Estimated by a model fitted to DFT

[surrogate r2SCAN+rVV10] TiN(001) on MgSiN2(100) (remark: this method failed its lab check): interface separation energy = 1.47 J/m2
[surrogate r2SCAN+rVV10] Cu(100) [Fm-3m] on top of Th(111) [Fm-3m]: work of separation per unit area = 3.02 J/m2
[surrogate r2SCAN+rVV10] LaGa2(0001) [P6/mmm] on top of Ni(111) [Fm-3m]: work of separation per unit area = 3.74 J/m2
[surrogate r2SCAN+rVV10] Hf(0001) [P63/mmc] on top of LiTl(110) [Pm-3m]: work of separation per unit area = 2.34 J/m2
[surrogate r2SCAN+rVV10] LaPd3(111) [Pm-3m] on top of Nb2C(100) [Pnma]: work of separation per unit area = 3.3 J/m2
[surrogate r2SCAN+rVV10] WSi2(110) [I4/mmm] on top of Ca3Ti2O7(100) [Cmc21] (remark: this method failed a lab check: work of separation): work of separation per unit area = 1.33 J/m2
[surrogate r2SCAN+rVV10] Bi2O2Te(101) [I4/mmm] on top of TiO2(110) [P42/mnm]: work of separation per unit area = 0.49 J/m2
[surrogate r2SCAN+rVV10] AuSn4(010) [Ccce] on top of CaO(100) [Fm-3m] (remark: this method failed a lab check: work of separation): work of separation per unit area = 0.66 J/m2
[surrogate r2SCAN+rVV10] Ta5Si3(101) [I4/mcm] on top of GaN(11-20) [P63mc] (remark: this method failed a lab check: work of separation): work of separation per unit area = 2.93 J/m2
[surrogate r2SCAN+rVV10] Nb(110) [Im-3m] on top of CaSnO3(001) [Pnma] (remark: this method failed a lab check: work of separation): work of separation per unit area = 4.01 J/m2
[surrogate r2SCAN+rVV10] LaH2(110) [Fm-3m] on top of V3S(110) [I-42m]: work of separation per unit area = 1.62 J/m2
[surrogate r2SCAN+rVV10] Co2Si(001) [Pnma] on top of VB2(10-11) [P6/mmm]: work of separation per unit area = 3.67 J/m2